Estimates from a network trained on simulations for real and hypothetical materials

We ran ML-r2SCAN+rVV10 with HSE06 band edges on a TiRu (110) (Pm-3m)/MgTa2O6 (101) (P42/mnm) Schottky contact (remark: this method failed a lab check) and found that its n-type Schottky barrier is 0.6 eV. We ran ML-r2SCAN+rVV10 with HSE06 band edges on a SrGa4 (112) (I4/mmm)/CdS (11-20) (P63mc) Schottky contact, fit 3 (remark: this method failed a lab check) and found that its n-type Schottky barrier is 0.2 eV. We ran ML-r2SCAN+rVV10 with HSE06 band edges on a Ni2Si (101) (Pnma)/SrS (100) (Fm-3m) Schottky contact, fit 2 (remark: this method failed a lab check) and found that its n-type Schottky barrier is 1.1 eV. When a Nb3Sn (110) (Pm-3n)/BaTiO3 (100) (Amm2) Schottky contact is calculated with ML-r2SCAN+rVV10 with HSE06 band edges (remark: this method failed a lab check), the n-type Schottky barrier is 0.3 eV. We ran ML-r2SCAN+rVV10 with HSE06 band edges on an In (101) (I4/mmm)/KCl (100) (Fm-3m) Schottky contact, fit 2 (remark: this method failed a lab check) and found that its n-type Schottky barrier is 2.7 eV. We ran ML-r2SCAN+rVV10 with HSE06 band edges on Fm-3m Pt(111) on Pnnm CaCl2(010) (remark: this method failed a lab check) and found that its n-type Schottky barrier is 3.9 eV. We ran ML-r2SCAN+rVV10 with HSE06 band edges on a Mg (10-11) (P63/mmc)/GaAs (110) (F-43m) Schottky contact (remark: this method failed a lab check) and found that its n-type Schottky barrier is 0.7 eV. We ran ML-r2SCAN+rVV10 with HSE06 band edges on P63/mmc Zr(10-10) on I-42d MgGeAs2(110) (remark: this method failed a lab check) and found that its n-type Schottky barrier is 0.6 eV. When an Al (111) (Fm-3m)/CsH (100) (Fm-3m) Schottky contact is calculated with ML-r2SCAN+rVV10 with HSE06 band edges (remark: this method failed a lab check), the n-type Schottky barrier is 1.5 eV. When a TaNi3 (100) (Pmmn)/PdS2 (001) (Pbca) Schottky contact is calculated with ML-r2SCAN+rVV10 with HSE06 band edges (remark: this method failed a lab check), the n-type Schottky barrier is 0.3 eV. When P63/mmc Pt2B(10-10) on F-43m SiGe(110) is calculated with ML-r2SCAN+rVV10 with HSE06 band edges (remark: this method failed a lab check), the n-type Schottky barrier is 0.8 eV. When a PtTe2 (0001) (P-3m1)/Na2Te (111) (Fm-3m) Schottky contact is calculated with ML-r2SCAN+rVV10 with HSE06 band edges (remark: this method failed a lab check), the n-type Schottky barrier is 2.1 eV. When a MgB2 (10-11) (P6/mmm)/Al2O3 (0001) (R-3c) Schottky contact is calculated with ML-r2SCAN+rVV10 with HSE06 band edges (remark: this method failed a lab check), the n-type Schottky barrier is 3.6 eV. We ran ML-r2SCAN+rVV10 with HSE06 band edges on a W5Si3 (100) (I4/mcm)/HfO2 (101) (P42/nmc) Schottky contact (remark: this method failed a lab check) and found that its n-type Schottky barrier is 2.1 eV. When I4/mmm TiH2(101) on Fm-3m NaH(100) is calculated with ML-r2SCAN+rVV10 with HSE06 band edges (remark: this method failed a lab check), the n-type Schottky barrier is 1.6 eV. We ran ML-r2SCAN+rVV10 with HSE06 band edges on a Mo (110) (Im-3m)/In2O3 (100) (Ia-3) Schottky contact (remark: this method failed a lab check) and found that its n-type Schottky barrier is -0.4 eV.